Ba4Ta2O9 (space group P63/m, no. 176), Hf(Ta) defect | ML-r2SCAN with HSE06 band edges (remark: further charges may be stable) | (0/−1) defect level above the top of the valence band: 1.28 eV
Sr2MgAl2Si3O12 (space group P-1), (11-1) surface, from the bulk band edges | ML-DFT-r2SCAN | ionization potential: 7.32 eV
Al3Cr in contact with alumina | ML-DFT-r2SCAN (remark: a learned potential made the glass; this method failed a lab check) | effective work function: 3.65 eV
Ba3Al4Ga4SnTe16(11-20) surface (space group R3m, no. 160) | ML-DFT-r2SCAN | ΔE_N* (r2SCAN): 0.75 eV
La2Ga2Ni5Sb3 (space group Pmma, no. 51) | ML-r2SCAN+rVV10 | plasma frequency: 2.89 eV
Y4BSe2S(110) surface (space group I-4m2, no. 119) | ML-DFT-r2SCAN | electron work function: 2.78 eV
La4Ir3PtC6N2 (space group Cmmm, no. 65) | ML-DFT-r2SCAN | incompressibility: 182 GPa
BOxNy glass (O:N = 70:30) | ML-DFT-r2SCAN (remark: a learned potential made the glass) | total dielectric constant (electronic + ionic): 4.12
Mn16V8Fe35Ir5 (space group R-3m, no. 166) | ML-r2SCAN, quasi-harmonic to first order | αV/3 at 300 K (r2SCAN): 10.3 ppm/°C
Ga2SnS3 (space group R-3, no. 148) | ML-r2SCAN+rVV10 | heat of formation: -0.62 eV per atom
MgHfN2 (space group I41/amd, no. 141) | ML-DFT-r2SCAN | static dielectric constant: 42.0
Zr0.74Sc0.22Ga0.04O1.87 glass | ML-r2SCAN with HSE06's shift (remark: a learned potential made the glass; this method failed a lab check) | estimated optical band gap (Tauc): 5.14 eV
CaNiMn5O12 (space group P21, no. 4) | ML-r2SCAN+U+rVV10 | electron band mass: 3.1 m0
potassium metatitanate (space group Cc, no. 9) | ML-DFT-r2SCAN | isotropic average of the lattice thermal conductivity tensor at 300 K without isotopic disorder (phonon Boltzmann equation, r2SCAN meta-GGA): 1.49 W/(m·K)
Gd11LuAl20O48 (space group F222, no. 22) | ML-DFT-r2SCAN | ε_elec from r2SCAN: 3.65
Li7Rh6Co6AgSn7 (space group R3, no. 146) | ML-r2SCAN+rVV10 | incompressibility: 122 GPa